A fitted model's guesses for known or invented materials.

[ML-r2SCAN+rVV10] neptunium trisulfide (NpS3) [P21/m], at 300 K: specific-heat-weighted anharmonic phonon linewidth in percent of frequency = 1.38
[ML-r²SCAN] BBO (BaB2O4) [C2/c], at 300 K: specific-heat-weighted anharmonic phonon linewidth in percent of frequency = 3.27
[ML-r²SCAN] CsBC4O8 [Cmcm], at 300 K: specific-heat-weighted anharmonic phonon linewidth in percent of frequency = 4.68
[ML-r2SCAN+U] Cu2Ta4O11 [C2221], at 300 K: specific-heat-weighted anharmonic phonon linewidth in percent of frequency = 5.85
[ML-r²SCAN] C21H16N2O [Cc], at 300 K: specific-heat-weighted anharmonic phonon linewidth in percent of frequency = 3.93
[ML-r²SCAN] Gd2UHfO8 [R-3m], at 300 K: specific-heat-weighted anharmonic phonon linewidth in percent of frequency = 2.39
[ML-r²SCAN] Ca2ScAlAs2Se2 [P1], at 300 K: specific-heat-weighted anharmonic phonon linewidth in percent of frequency = 1.48
[ML-r²SCAN] lithium pertechnetate (LiTcO4) [I41/a], at 300 K: specific-heat-weighted anharmonic phonon linewidth in percent of frequency = 6.62